Estimated by a model fitted to DFT

Pm-3m NdCd(110) on P6/mmm BaAg5(11-21) by surrogate r²SCAN+rVV10 → work of separation W_sep 1.73 J m-2
Cmcm ZrSi(001) on Pnma BaBr2(100) by surrogate r²SCAN+rVV10 (remark: this method failed a lab check: work of separation) → work of separation W_sep 0.8 J m-2
F-43m GaN(111)A on R-3m YOF(0001) by surrogate r²SCAN+rVV10 → work of separation W_sep 1.37 J m-2
P4/mmm PdHg(101) on Immm K2PtS2(001) by surrogate r²SCAN+rVV10 (remark: this method failed a lab check: work of separation) → work of separation W_sep 0.42 J m-2
Ti₃O(101̄0) [P3̄1c]/VRh₃(110) [Pm3̄m] by surrogate r²SCAN+rVV10 → work of separation W_sep 5.15 J m-2
YCu₅(101̄0) [P6/mmm]/CdS(101̄0) [P6₃mc] by surrogate r²SCAN+rVV10 (remark: this method failed a lab check: work of separation) → work of separation W_sep 1.69 J m-2
Ta(100) [Im3̄m]/Sr₃BiN(100) [Pm3̄m] by surrogate r²SCAN+rVV10 (remark: this method failed a lab check: work of separation) → work of separation W_sep 1.53 J m-2
ZrSi(001) [Cmcm]/DyH₂(111) [Fm3̄m] by surrogate r²SCAN+rVV10 → work of separation W_sep 1.78 J m-2